{"compound": "Y8SiAl2", "space_group": "C2/m", "method": "ML-DFT-r2SCAN", "bulk modulus B [GPa]": 52}
{"compound": "crystalline MgRu on amorphous ZrO2", "method": "ML-DFT-r2SCAN", "remark": "a learned potential made the glass; this method failed a lab check", "effective work function of the metal on the dielectric [eV]": 3.75}
{"compound": "a-Ga8Te92", "method": "ML-r²SCAN+rVV10", "remark": "a learned potential made the glass", "energy of formation ΔE_f [eV atom⁻¹]": 0.05}
{"compound": "Fe2SnN2", "space_group": "C2/c", "method": "ML-DD-r²SCANH with spin-orbit coupling", "predicted band gap [eV]": 0.41}
{"compound": "a-B23H20Ti44Zr13 (ρ = 2.419 g/cm³)", "method": "ML-r²SCAN+rVV10", "remark": "a learned potential made the glass", "Young's modulus of elasticity [GPa]": 159}
{"compound": "Na2GeI4", "space_group": "P2_1/c", "system": "(10-2) facet", "method": "ML-DFT-r2SCAN", "ionization energy [eV]": 5.94}
{"compound": "Zr3Ir on amorphous HfSiO4 with 4.5 O/nm² between them", "method": "ML-DFT-r2SCAN", "remark": "a learned potential made the glass", "rigid work of separation [J/m2]": 2.49}
{"compound": "amorphous B58Si42 oxide", "method": "ML-r²SCAN+rVV10", "remark": "a learned potential made the glass", "density ρ [g/cm³]": 2.05}
{"compound": "Ca6PN2Br3", "space_group": "C2/m", "system": "(100) facet", "method": "ML-DFT-r2SCAN", "ionization energy [eV]": 4.04}
{"compound": "Pd8ZnIn2", "space_group": "C2/m", "method": "ML-DFT-r2SCAN", "bulk modulus B [GPa]": 157}
{"compound": "SrIn2P2(0001)/P2O5(100) heterointerface", "method": "ML-r²SCAN+rVV10 with HSE06 band edges", "valence band step from P2O5 to SrIn2P2 [eV]": 6.48}
{"compound": "Pd(100)/monolayer ZrNCl", "method": "ML-r²SCAN+rVV10", "unrelaxed W_sep [J/m2]": 0.57}
{"compound": "Cr(110)/monolayer PdSe2", "method": "ML-r²SCAN+rVV10 with HSE06 band edges", "remark": "this method failed a lab check", "Schottky barrier height for electrons [eV]": 1.14}
{"compound": "KNbO3/LaAlxSc1−xO3 (x = 0.5) heterojunction, (001) orientation, at the in-plane lattice constant of K0.5Na0.5Ta0.25Nb0.75O3", "method": "an ML model of a dielectric-dependent hybrid + SOC", "remark": "this method failed a lab check", "valence band step from LaAl0.5Sc0.5O3 to KNbO3 [eV]": 0.07}
{"compound": "AlAs(110)/GdGaO3(100) heterointerface", "method": "ML-r²SCAN+rVV10 with HSE06 band edges", "remark": "4f levels left out", "valence band step from GdGaO3 to AlAs [eV]": 3.50}
{"compound": "In(101)/B6As(0001) stack", "method": "ML-r²SCAN+rVV10", "remark": "this method failed a lab check", "work of separation [J/m2]": 2.04}
{"compound": "Sr3In2O6", "space_group": "Pbam", "method": "ML-DFT-r2SCAN", "predicted band gap [eV]": 1.99}
{"compound": "Si1−xGex (x = 0.625)/In0.5Al0.1875Ga0.3125As0.8125P0.1875 heterojunction, (110) orientation, at the in-plane lattice constant of GaAs", "method": "ML-HSE06 + SOC", "remark": "this method failed a lab check", "valence band step from In0.5Al0.1875Ga0.3125As0.8125P0.1875 to Si0.375Ge0.625 [eV]": 0.30}
{"compound": "Al3Sc(111) on C-terminated WC(0001)", "method": "ML-r²SCAN+rVV10", "remark": "this method failed a lab check", "work of separation [J/m2]": 5.41}
{"compound": "Ir(111)/monolayer Bi2Te3", "method": "ML-r²SCAN+rVV10 with HSE06 band edges", "remark": "this method failed a lab check", "Schottky barrier height for electrons [eV]": -0.59}
{"compound": "scandium carbodiimide", "space_group": "C2/c", "method": "ML-DFT-HSE06", "predicted band gap [eV]": 3.53}
{"compound": "TaMoN/CdZnTe2(110)", "method": "ML-r²SCAN with HSE06 band edges", "remark": "this method failed a lab check", "Schottky barrier height for electrons [eV]": 0.51}
{"compound": "Ca5In2P6", "space_group": "Pbam", "method": "ML-DFT-r2SCAN", "formation energy [eV atom⁻¹]": -1.08}
{"compound": "double-layer Nb3TeSe7", "method": "ML-r²SCAN+rVV10", "remark": "this method failed a lab check", "work of separation [J/m2]": 0.349}
{"compound": "Mn2RhIr9", "space_group": "P4/mmm", "method": "ML-DFT-r2SCAN", "elastic shear modulus [GPa]": 187}
{"compound": "double-layer TaRuTe4", "method": "ML-r²SCAN+rVV10", "remark": "this method failed a lab check", "work of separation [J/m2]": 0.365}
{"compound": "BaZnOTe", "space_group": "P63mc", "system": "Ce on Zn's site", "method": "an ML model of the study of a defect (r²SCAN, against HSE06's band edges)", "remark": "further charges may be stable", "ΔE_f of the defect at midgap under optimal growth conditions for its formation [eV]": 2.34}
{"compound": "titanium dinitride", "space_group": "Pnma", "method": "ML-DFT-r2SCAN", "bulk modulus B [GPa]": 223}
{"compound": "PbTiO3/SrxPb1−xZrO3 (x = 0.5) heterojunction, (001) orientation, at the in-plane lattice constant of Ba0.5Pb0.5TiO3", "method": "an ML model of a dielectric-dependent hybrid + SOC", "remark": "this method failed a lab check", "valence band step from Sr0.5Pb0.5ZrO3 to PbTiO3 [eV]": 0.07}
{"compound": "Sn2Co21Ni6", "space_group": "Fm-3m", "system": "(110) facet", "method": "ML-DFT-r2SCAN", "specific surface energy [J/m2]": 2.16}
{"compound": "NdHoMn12P7", "space_group": "P-6", "method": "ML-DFT-r2SCAN", "elastic shear modulus [GPa]": 77}
{"compound": "amorphous Si90Mg6Ti4 oxynitride with 24% N", "method": "ML-DFT-HSE06", "remark": "a learned potential made the glass", "predicted E_gap (incl. tail states) [eV]": 3.58}